Pt(001) in contact with BaO-terminated BaTiO3(001) | ML-r2SCAN+rVV10 with HSE06 band edges | n-type SBH 1.9 eV
ZrFe2/Si(001) metal-semiconductor junction, with As segregated at the interface | ML-r²SCAN | interface energy 1.2 J/m2
In2GeO3 [#2] | ML-r²SCAN | predicted energy gap 0.1 eV
Hf5Sc3Ti2Rh10 [P-3m1], (01-11) surface | ML-r²SCAN | surface energy 1.8 J/m2
Hf(SO4)2 [#128] | ML-r2SCAN+U+rVV10 | CBM effective mass 1.3 m_0
SnC5N4H5F3 [#14] | ML-HSE06 | predicted energy gap 4.3 eV
Zr [#194], single manganese impurity atom | ML-r²SCAN | solution energy E_sol (elemental solute reference) 0.4 eV
film of Th3N4(0001) on MgF2(110) | ML-r2SCAN+rVV10 with HSE06 band edges | ΔEv (Th3N4 relative to MgF2) 6.0 eV
Ca4Si3O10 [#139], point defect Cl_O | ML-HSE06 (remark: further charges may be stable) | (+/0) CTL above the VBM 5.8 eV
zinc-blende BSb, point defect Mn_i | an ML model of the study of a defect (r2SCAN, against HSE06's band edges) (remark: further charges may be stable) | mid-gap defect formation energy in the most favourable chemical-potential limit 3.7 eV
film of Li2ZrF6(10-10) on HfSe3(101) | ML-r2SCAN+rVV10 with HSE06 band edges | ΔEv (Li2ZrF6 relative to HfSe3) -5.5 eV
Sr3InO4(OH)2·3H2O [#15] | ML-HSE06 | predicted energy gap 4.6 eV